ML-r2SCAN meta-GGA gives Li4CaP2(12-32) surface (#166) a γ_surf of 0.69 J/m2. ML-r2SCAN meta-GGA gives ordered Zr0.5Ti0.5(11-22) surface (#189) a γ_surf of 1.92 J/m2. ML-r2SCAN meta-GGA gives ScZnCu4(211) surface (#216) a γ_surf of 1.68 J/m2. ML-r2SCAN meta-GGA predicts that Tm2Cu2Hg(110) surface (#127) has a γ_surf of 1.38 J/m2. ML-r2SCAN meta-GGA gives Zr2TcSi6(131) surface (#21) a γ_surf of 1.74 J/m2. ML-r2SCAN+rVV10 gives a (0001)-oriented surface of potassium hexafluoroplatinate(IV) (#164) a γ_surf of 0.26 J/m2. ML-r2SCAN meta-GGA gives ScHfCo(010) surface (#12) a γ_surf of 1.66 J/m2. ML-r2SCAN meta-GGA gives Ca2MgTeO6(10-1) surface (#12) a γ_surf of 1.40 J/m2.